In₄Mg₁₅Ca [P4/mmm, tetragonal]
functional: ML-DFT-r2SCAN
ε″ (interband, 2 eV): 13.9

RhAu4Ga2 [R-3m]
functional: ML-DFT-r2SCAN
ε″ (interband, 2 eV): 15.2

Mo2LaB [P63/mmc]
functional: ML-DFT-r2SCAN
ε″ (interband, 2 eV): 22.9

LuYLa₂O [C2/m, monoclinic]
functional: ML-r2SCAN+rVV10
ε″ (interband, 2 eV): 17.8

MnBAsO [Pmc2₁, orthorhombic]
functional: ML-DFT-r2SCAN
ε″ (interband, 2 eV): 9.9

Pt₃PdSr₂Sb₄ [R3, rhombohedral]
functional: ML-DFT-r2SCAN
ε″ (interband, 2 eV): 9.6

Pd₂CsYB [P4/mmm, tetragonal]
functional: ML-DFT-r2SCAN
ε″ (interband, 2 eV): 9.0

Sc6Pd5Sn [Immm]
functional: ML-DFT-r2SCAN
ε″ (interband, 2 eV): 6.66

SnHfTi₂ [Fm3̄m, cubic]
functional: ML-DFT-r2SCAN
ε″ (interband, 2 eV): 17.6

SnIn₃Ba₂ [Fmmm, orthorhombic]
functional: ML-DFT-r2SCAN
ε″ (interband, 2 eV): 16.0

Sc6STe5 [C2/m]
functional: ML-DFT-r2SCAN
ε″ (interband, 2 eV): 5.89

Y₂Zn₃Co₄B₂Ru₅W [P4/mbm, tetragonal]
functional: ML-DFT-r2SCAN
ε″ (interband, 2 eV): 25.8